Calculated results with some random noise added

Formula  Symmetry  System  Method  Remark  Result
wurtzite GaN  -  As-on-N substitution immediately neighbouring one Be atom in an interstitial position  approximate HSE06  the host may rearrange around As_N–Be_i(0)  binding energy at E_F = the conduction band's bottom 0.37 eV
AlAs  -  interstitially diffusing Pd in the 0 charge state, zinc-blende  approximate r2SCAN  The lowest form's or the saddle's largest moves, in the smaller cell and then in HSE06, add up to over 0.8 Å, so HSE06's value is less sure  diffusion barrier (in all three dimensions) 0.82 eV
zinc-blende GaP  -  complex of a vacancy left by a missing P atom and S substituting for P at nearest-neighbour separation  approximate HSE06  S_P–v_P(-1) can rearrange into a lower defect; the host may rearrange around S_P–v_P(-1); S_P–v_P(-2) can rearrange into a lower defect; S_P–v_P can rearrange into a lower defect  -1/-2 level relative to the VBM 2.58 eV
TaC  Fm-3m  vacancy-mediated Mo diffusion, rock-salt, on Ta's site, paired with a vacancy of Ta  approximate r2SCAN  The lowest form has the vacancy as far from the guest as the definition allows, so they may repel, and be kept together only by the definition  migration energy (in all three dimensions) 5.26 eV
silicon  -  Ga_Si-C_i pair  approximate HSE06  -  binding energy (positive if they attract) (Fermi level at mid-gap) 0.77 eV
rock-salt MgO  -  diffusing In interstitials in the +3 charge state  approximate r2SCAN  In r2SCAN a form with the displaced host atom further from the guest, or the host further rearranged, lies up to 0.9 eV below the lowest compact form  diffusion barrier (in all three dimensions) 1.61 eV
α-quartz SiO2  P3221  C_Si-N_O pair  approximate HSE06  -  fixed-charge binding energy for C_Si(0) + N_O(-1) → C_Si–N_O(-1) 0.36 eV
4H-SiC  -  P on the C site paired with Sc at a Si site  approximate HSE06  -  association energy for P_C(+1) + Sc_Si(-1) → P_C–Sc_Si(0) 0.21 eV
zinc-blende BN  -  vacant nitrogen site beside oxygen substituting for nitrogen  approximate HSE06  O_N–v_N can rearrange into a lower defect; v_N can rearrange into a lower defect  binding energy when E_F lies at the conduction band's bottom 1.66 eV
β-Ga2O3  -  single N atom replacing O adjacent to H at an interstitial site  approximate HSE06  N_O–H_i(+5) may not be converged  binding energy evaluated at the host's own trapped hole's level -0.98 eV
monoclinic ZrO2  -  Ta on Zr's site next to interstitial O  approximate HSE06  -  binding energy at E_F = mid-gap 0.24 eV
β-Si3N4  -  Mg substituting for Si as a nearest neighbour of the C-on-Si substitution  approximate HSE06  the host may rearrange around C_Si–Mg_Si(+1)  pair binding energy (C_Si(+1) + Mg_Si(0) → C_Si–Mg_Si(+1)) 2.17 eV